Surrogate-model predictions for real and hypothetical materials (not first-principles results).

formula & space group & case & theory & remark & result \\
\hline
SrCa2AlO4F & I4/mcm & (301) surface & ML-DFT-r2SCAN & - & IP 4.73 eV \\
YAgTeS & R$\bar{3}$m & - & ML-DFT-HSE06 & - & ε$_{∞}$ 7.57 \\
YAlS$_{3}$ & Ama2 & Al/Y site exchange, charge: 0 & ML-r2SCAN+rVV10 & - & energy cost of swapping two nearby atoms 1.42 eV \\
ordered ZnSn$_{0.5}$Si$_{0.5}$P$_{2}$ & I$\bar{4}$ & Co$_\text{Sn}$ center & ML-DFT-HSE06 & further charges may be stable & E(0/-) - E$_{VBM}$ 0.35 eV \\
amorphous Si89Al11 oxynitride with 51% N & - & - & ML-r2SCAN with HSE06's shift & a learned potential made the glass; this method failed a lab check & estimated Tauc bandgap E$_{g}$ 5.18 eV \\
(0 1 0) Co$_{3}$NbO$_{8}$ surface & Cc & from the bulk band edges & ML-r2SCAN+U & - & IP 7.00 eV \\
SrZnSe2 & Pnma & (012) surface & ML-DFT-r2SCAN & - & surface energy σ 0.45 J m⁻² \\
Rh(111) deposited on Ga$_{2}$O$_{3}$(0001) (corundum structure) & - & - & ML-r2SCAN+rVV10 with HSE06 band edges & - & E$_{c}$ − E$_{F}$ at the interface 2.14 eV \\
KAuNpTe3 & Cmcm & - & ML-r2SCAN+rVV10 & - & average lattice thermal conductivity κ$_{L}$ at 300 K without isotope scattering (Boltzmann transport equation, r2SCAN) 1.03 W/(m K) \\
TaN(110)–ML SnS$_{2}$ interface & - & - & ML-r2SCAN+rVV10 & - & work per unit area to rigidly separate the interface 6.62 J m⁻² \\
monolayer WSe2 on PtTe & - & - & ML-r2SCAN+rVV10 with HSE06 band edges & this method failed a lab check & E$_{c}$ − E$_{F}$ at the interface 1.25 eV \\
Ba2AlRuO6 & R-3m & - & ML-DFT-r2SCAN & - & estimated VBM–CBM gap 1.22 eV \\
Ni(NO$_{3}$)$_{2}$ & Pa$\bar{3}$ & - & ML-r2SCAN+U & - & estimated VBM–CBM gap 3.72 eV \\
(0 0 1) Sr$_{2}$Pd(AsO$_{4}$)$_{2}$ surface & C2/m & - & ML-r2SCAN+rVV10 & - & IP 5.88 eV \\
Nd2Nb3Si4 & P21/c & - & ML-DFT-PBEsol & 4f levels left out & estimated VBM–CBM gap 0.00 eV \\
Ti$_{5}$Si$_{4}$(100) (P4$_{1}$2$_{1}$2)/GeO$_{2}$(10$\bar{1}$0) (P3$_{1}$21) interface & - & - & ML-r2SCAN+rVV10 & this method failed a lab check & W$_{sep}$ 3.43 J m⁻² \\
LaScO$_{3}$ & Pnma & 300 K & ML-DFT-r2SCAN & - & lattice contribution to thermal conductivity in the isotopically pure limit 5.0 W/(m K) \\
BiSmS$_{3}$ & R3m & - & ML-DFT-r2SCAN & - & incompressibility 30.0 GPa \\
amorphous B$_{0.54}$Si$_{0.46}$O$_{0.883}$N$_{0.565}$ & - & - & ML-r2SCAN+rVV10 & a learned potential made the glass & energy of formation -1.97 eV/atom \\
CaSn & Cmcm & - & ML-DFT-r2SCAN & - & incompressibility 41.5 GPa \\
CrTePtWO$_{12}$ & I4$_{1}$/amd & - & ML-DFT-r2SCAN & - & incompressibility 61 GPa \\
GaAs–InP$_{0.6875}$Sb$_{0.3125}$ heterointerface on In$_{0.1875}$Al$_{0.8125}$P(110) & - & - & ML-HSE06+SOC & this method failed a lab check & CBO (second layer − the first layer) -0.63 eV \\
Sc7Mo12PtO48 & P1 & - & ML-DFT-r2SCAN & - & estimated VBM–CBM gap 1.18 eV \\
LaAlO$_{3}$(110) (Pm$\bar{3}$m)/ZnCN$_{2}$(100) (I$\bar{4}$2d) & - & - & ML-r2SCAN+rVV10 with HSE06 band edges & - & VBO (film − the substrate) -0.32 eV \\
Fe$_{4}$Ir$_{3}$Y & Im$\bar{3}$m & - & ML-DFT-r2SCAN & - & estimated VBM–CBM gap 0.00 eV \\
SrVPoO6 & P312 & - & ML-DFT-r2SCAN & without LO-TO splitting & highest Γ-point phonon frequency 665 cm^-1 \\
SrO(100) (Fm$\bar{3}$m)/Ba$_{2}$HfS$_{4}$(001) (I4/mmm) & - & - & ML-r2SCAN+rVV10 with HSE06 band edges & - & VBO (film − the substrate) -0.72 eV \\
ordered Cd$_{0.8}$Zn$_{0.2}$S & R3m & 300 K & ML-r2SCAN+rVV10 & - & lattice contribution to thermal conductivity in the isotopically pure limit 7.4 W/(m K) \\
Zn$_{6}$Ge$_{7}$Mo$_{2}$N$_{12}$ & Pc & - & ML-DFT-r2SCAN & - & ω$_{p}$ 1.41 eV \\
amorphous Ge9Sb10Te81 & - & - & ML-r2SCAN+rVV10 & a learned potential made the glass & energy of formation 0.08 eV/atom \\
RbNdSe$_{2}$(10$\bar{1}$1) (R$\bar{3}$m)/CdAs$_{2}$O$_{6}$(10$\bar{1}$2) (P$\bar{3}$1m) interface & - & - & ML-r2SCAN+rVV10 & this method failed a lab check & W$_{sep}$ 0.79 J m⁻² \\
Hf9Mo4N & P63/mmc & (0001) surface & ML-DFT-r2SCAN & - & workfunction 3.58 eV \\